Predictions of a model fitted to DFT.

Within ML-r2SCAN+rVV10, Ba3La6MgZn2 [C2/m] is found to have a bulk modulus of 21.2 GPa.

SiNbS4 [P21/m] was studied in ML-r2SCAN+rVV10, where its formation energy equals -0.89 eV per atom.

ordered Bi2Te1.5S1.5(100) [No. 10] was studied in ML-r2SCAN+rVV10, where its ionization potential equals 5.47 eV.

Within ML-r2SCAN, Zr3C2P [P63/mmc] is found to have a plasma frequency of 3.98 eV.

Within ML-r2SCAN+rVV10, amorphous Ge67Mo21Hf12 oxide (remark: a learned potential made the glass) is found to have a density of 4.45 g/cm³.

Within ML-G0W0 with spin-orbit coupling, Ga2Li6O13SiV2 [No. 18] is found to have an estimated band gap of 6.36 eV.

Within ML-r2SCAN+rVV10, non-crystalline Bi0.79Al0.12Ge0.09O1.545 (remark: a learned potential made the glass) is found to have a formation energy of -1.56 eV/atom.

Within ML-r2SCAN, ZnPtWO6 [Pc] (remark: without LO-TO splitting) is found to have a highest zone-center phonon frequency of 857 cm⁻¹.

amorphous Ti0.6Si0.4O2 on GaN was studied in ML-r2SCAN with hybrid band edges (remark: a learned potential made the glass; this method failed a lab check), where its electron barrier equals 1.42 eV.

Within ML-r2SCAN, AcLaO3 [No. 15] is found to have a bulk modulus of 101 GPa.

Within ML-RPBE, fcc nickel(111) is found to have an adsorption energy of CH3 by RPBE of 0.81 eV.

Phosphorus vacancy hopping in CaMoNiO9P2 [No. 62] (ion charge: 2, path: the easiest) was studied in ML-HSE06 on a learned potential's paths, where its migration barrier equals 2.26 eV.

non-crystalline Zn0.65In0.17Si0.18O1.265 was studied in ML-r2SCAN (remark: a learned potential made the glass), where its static dielectric constant equals 11.5.

Within ML-HSE06, As vacancy in Nb3As2Se5 [I-43m] (remark: further charges may be stable) is found to have a transition level above valence band (+1/0) of 0.53 eV.

non-crystalline Hf0.42La0.33Sr0.18Te0.07O1.655 was studied in ML-r2SCAN+rVV10 (remark: a learned potential made the glass), where its formation energy equals -3.49 eV/atom.

CsLaZnS3 [Cmcm] was studied in ML-r2SCAN, where its mean lattice thermal conductivity with one isotope of each element at 300 K by the Boltzmann equation in r2SCAN equals 1.28 W/(m K).